Rough figures, taken from calculations and perturbed at random.

For the E$_{b}$ (positive means attraction) for neutral pair from neutral constituents for the $\mathrm{Al_{Mg}}$–$\mathrm{Vac_{Mg}}$ complex in MgO, the approximate HSE06 hybrid DFT value is about 6.24 eV.
The approximate r2SCAN+rVV10 value of the work of separation (WoS) for a film of hexagonal manganese arsenide (10$\bar{1}$1) on silica(001) [P4$_{1}$2$_{1}$2] (remark: this method failed a lab check: work of separation) is 1.58 J m⁻².
The value we adopt for the approximate r2SCAN+rVV10 with HSE06 band edges conduction band offset ΔE$_{c}$ (positive if lower in MgPSe$_{3}$) of the 2D heterostructure BiClTe/MgPSe$_{3}$ is -0.43 eV.
The approximate r2SCAN meta-GGA dopant energy at the interface relative to that in bulk Si$_{0.5}$Ge$_{0.5}$ for Be incorporated on Ge or Si sites at the boundary between the Si$_{0.5}$Ge$_{0.5}$ layer and the underlying Si(110) (2D concentration of 1.19×10¹⁴ atoms per cm²) (remark: the alloy is an ordered stand-in) is about 0.0 eV.
In approximate r2SCAN+rVV10 with HSE06 band edges, the valence band offset ΔE$_{v}$ (positive if lower in MoSi$_{2}$N$_{4}$) associated with the 2D heterostructure MoSi$_{2}$N$_{4}$/MoSTe (remark: this method failed a lab check: barrier for holes) is 1.38 eV.
In approximate HSE06 hybrid DFT, the charge-state transition level (0/+) under the CBM associated with the $\mathrm{La_{Al}}$–$\mathrm{O_{i}}$ complex in alpha-Al$_{2}$O$_{3}$ (R$\bar{3}$c, No. 167) is about 6.4 eV.
The approximate HSE06 hybrid DFT data give the charge-state transition level (0/+) referenced to the VBM for La on Zr's site next to N on O's site in ZrSiO4 (I41/amd) as 1.83 eV.
For the valence band offset ΔE$_{v}$ (positive if lower in Si) for the heterojunction formed by Si$_{0.5}$Ge$_{0.5}$ on (110)-oriented Si (remark: the alloy is an ordered stand-in), the approximate HSE06 hybrid DFT value is about 0.53 eV.
System: the 2D heterostructure MoSeTe/WSSe (remark: this method failed a lab check: barrier for holes); functional: approximate r2SCAN+rVV10 with HSE06 band edges; valence band offset ΔE$_{v}$ (positive if lower in MoSeTe): about 0.4 eV.
We consider rhombohedral Ba$_{3}$Nb$_{2}$O$_{8}$(0001)/monoclinic SrBiO$_{3}$(011), for which the approximate r2SCAN+rVV10 with HSE06 band edges conduction band offset ΔE$_{c}$ (positive if lower in SrBiO$_{3}$) is about 2.79 eV.
The approximate r2SCAN meta-GGA result for the valence band offset ΔE$_{v}$ (positive if lower in GaN) of the junction between the In$_{0.25}$Ga$_{0.75}$N layer and the underlying (0001)-oriented GaN is 0.30 eV.
Checked the approximate r2SCAN+rVV10 with HSE06 band edges conduction band offset ΔE$_{c}$ (positive if lower in Si$_{2}$CN$_{4}$) for cubic magnesium stannide (111)/orthorhombic Si$_{2}$CN$_{4}$(100) and got -2.8 eV.
In approximate r2SCAN meta-GGA, the charge-state transition level (2−/−) referenced to the VBM associated with the $\mathrm{N_{O}}$–$\mathrm{Ta_{Hf}}$ complex in HfZrO$_{4}$ (Pc, No. 7, ordered alloy) is about 4.2 eV.
In the approximate HSE06 hybrid DFT description of the $\mathrm{C_{Si}}$–$\mathrm{N_{C}}$ complex in 4H-SiC, the E$_{b}$ (positive means attraction) for n-type limit, E$_{F}$ = E$_{c}$ is about 1.97 eV.
Approximate r2SCAN with HSE06 band edges predicts the Schottky barrier Φ$_{p}$ for Mg on F-terminated diamond(001) (remark: this method failed its lab check) to be 5.36 eV.
Turning to migration of the tantalum interstitial in monoclinic ZrO$_{2}$ (P2$_{1}$/c, No. 14, charge state +5) (remark: The lowest form's or the saddle's largest moves, in the smaller cell and then in HSE06, add up to over 0.8 Å, so HSE06's value is less sure), the approximate r2SCAN meta-GGA upper bound on the migration barrier in the (0 1 0) plane amounts to about 2.2 eV.
